Surrogate-model predictions

| crystal | system | method | binding energy of the complex (positive = bound) for Be_Y⁻¹ + V_Y⁻³ → (Be_Y–V_Y)⁻⁴ [eV] |
|---|---|---|---|
| C-type Y2O3 | defect pair of a beryllium-on-yttrium substitution and a missing yttrium atom | ML-estimated HSE06 | -0.38 |